Predictions of a model fitted to DFT for possibly hypothetical materials (not first-principles results)

We ran ML-HSE06 on interstitial H in Sc4SeTe5 in P31 (remark: further charges may be stable) and found that its donor level (0/1+) above Ev is 0.50 eV.
We ran ML-HSE06 on F(O) in YBS3O12 in C2/c (remark: further charges may be stable) and found that its donor level (0/1+) above Ev is 3.35 eV.
We ran ML-r2SCAN+rVV10 with HSE06 band edges on I on Te's site in In2Te3 in I41md (remark: further charges may be stable) and found that its donor level (0/1+) above Ev is 1.40 eV.
We ran ML-HSE06 on La on Ba's site in Ba2ZnN2 in I4/mmm (remark: further charges may be stable) and found that its donor level (0/1+) above Ev is 1.26 eV.
When Eu on Mg's site in Mg3BN3 in P63/mmc is calculated with ML-HSE06 (remark: further charges may be stable), the donor level (0/1+) above Ev is 1.37 eV.
When Au(i) in Au10Se4S13 in Cm is calculated with ML-r2SCAN with HSE06 band edges (remark: further charges may be stable), the donor level (0/1+) above Ev is 1.01 eV.
When Nb(Ti) in ordered Zr0.5Ti0.5O2 in P2/c is calculated with ML-DD-RSH-CAM (remark: further charges may be stable), the donor level (0/1+) above Ev is 4.30 eV.
We ran ML-DD-RSH-CAM on Te(Al) in Al2TeS2 in R3 (remark: further charges may be stable) and found that its donor level (0/1+) above Ev is 1.31 eV.
When Zn on Ge's site in Hg2GeO4 in Fddd is calculated with ML-r2SCAN+rVV10 with HSE06 band edges (remark: further charges may be stable), the donor level (0/1+) above Ev is 0.66 eV.
We ran ML-HSE06 on P(As) in ZnSnAsP in Pca2_1 (remark: further charges may be stable) and found that its donor level (0/1+) above Ev is 0.01 eV.
We ran ML-r2SCAN with HSE06 band edges on O on As's site in GaAl3As4 in P-43m (remark: further charges may be stable) and found that its donor level (0/1+) above Ev is 1.14 eV.
When Te(i) in ordered ZnTe0.8S0.2 in R3m is calculated with ML-HSE06 (remark: further charges may be stable), the donor level (0/1+) above Ev is 0.08 eV.
When P(O) in Sr2(BO3)F in Pnma is calculated with ML-r2SCAN with HSE06 band edges (remark: further charges may be stable), the donor level (0/1+) above Ev is 2.14 eV.
We ran ML-r2SCAN with HSE06 band edges on C(P) in YP5 in P2_1/m (remark: further charges may be stable) and found that its donor level (0/1+) above Ev is 0.17 eV.
We ran ML-r2SCAN+rVV10 with HSE06 band edges on Ni on W's site in WMoSe4 in Cmm2 (remark: further charges may be stable) and found that its donor level (0/1+) above Ev is 0.21 eV.
We ran ML-HSE06 on V(As) in ordered Al0.5Ga0.5As in P-4m2 (remark: further charges may be stable) and found that its donor level (0/1+) above Ev is 1.07 eV.
We ran ML-HSE06 on Al(Mg) in BaMgBiF in P4/nmm (remark: further charges may be stable) and found that its donor level (0/1+) above Ev is 1.46 eV.
When substitutional vanadium on the Zn site in Mg7Hg4Zn4GeS16 in I-4 is calculated with ML-HSE06 (remark: further charges may be stable), the donor level (0/1+) above Ev is 0.94 eV.
When Si(Al) in ordered In0.75Al0.25N in Cm is calculated with ML-r2SCAN with HSE06 band edges (remark: further charges may be stable), the donor level (0/1+) above Ev is 1.39 eV.
When In(Y) in Y4In5CuS12 in R3 is calculated with ML-HSE06 (remark: further charges may be stable), the donor level (0/1+) above Ev is 0.27 eV.
We ran ML-HSE06 on N(Zr) in ZnZrN2 in I-42d (remark: further charges may be stable) and found that its donor level (0/1+) above Ev is 1.79 eV.
When V(O) in K2CdSnO4 in I-4 is calculated with ML-DD-RSH-CAM (remark: further charges may be stable), the donor level (0/1+) above Ev is 3.15 eV.
When V(Se) in ordered GeSe0.5Te0.5 in Pmc2_1 is calculated with ML-r2SCAN+rVV10 with HSE06 band edges (remark: further charges may be stable), the donor level (0/1+) above Ev is 0.19 eV.
When N(S) in Bi2Si2S7 in C2/m is calculated with ML-r2SCAN with HSE06 band edges (remark: further charges may be stable), the donor level (0/1+) above Ev is 0.07 eV.
When O(N) in MgGa2GeN4 in I-42m is calculated with ML-r2SCAN with HSE06 band edges (remark: further charges may be stable), the donor level (0/1+) above Ev is 3.39 eV.
We ran ML-r2SCAN with HSE06 band edges on Mg(Cu) in CuBO2 in I-42d (remark: further charges may be stable) and found that its donor level (0/1+) above Ev is 2.92 eV.
We ran ML-r2SCAN with HSE06 band edges on F(O) in BaAg2MgV2O8 in P-3 (remark: further charges may be stable) and found that its donor level (0/1+) above Ev is 2.76 eV.
When N(O) in Li2O2 in C2/m is calculated with ML-HSE06 (remark: further charges may be stable), the donor level (0/1+) above Ev is 1.23 eV.
When Ni(V) in Li2VF6 in C2/m is calculated with ML-HSE06 (remark: further charges may be stable), the donor level (0/1+) above Ev is 0.40 eV.
We ran ML-r2SCAN with HSE06 band edges on Cr on Ga's site in Ga2O3 in Cc (remark: further charges may be stable) and found that its donor level (0/1+) above Ev is 2.83 eV.
When S(i) in Ba3TiS5 in I4/mcm is calculated with ML-r2SCAN+rVV10 with HSE06 band edges (remark: further charges may be stable), the donor level (0/1+) above Ev is 0.26 eV.
We ran ML-HSE06 on Mg(Cu) in wurtz-stannite Cu2ZnSiS4 (remark: further charges may be stable) and found that its donor level (0/1+) above Ev is 2.56 eV.